None of the values below was calculated or measured; each is a machine-learned estimate of what the named method would yield. Some random noise has been added.

In the ML-HSE06 description of the 1NN complex of a single Zn interstitial with an interstitial Na atom in SiGe, the pair dissociation energy (energy needed to split the neutral pair into isolated neutral defects) is about 1.5 eV.
In this work, the total cluster binding energy for the dopant-decorated vacancy As3V in Si (remark: all defects neutral) at the ML-HSE06 level is about 5.09 eV.
For germanium with a single Al atom replacing Ge sitting right next to the Sn-on-Ge substitution, ML-HSE06 gives the binding energy (separated minus paired, all defects neutral) as 0.00 eV.
For the pair dissociation energy (energy needed to split the neutral pair into isolated neutral defects) of a substitutional Au atom and substitutional Ta side by side in Si (Fd-3m), ML-HSE06 yields about 1.97 eV.
The ML-HSE06 result for the neutral binding energy (referenced to the two isolated neutral defects, positive if pairing is favoured) of the nearest-neighbour configuration of interstitial W and a substitutional Hf atom in silicon is 1.4 eV.
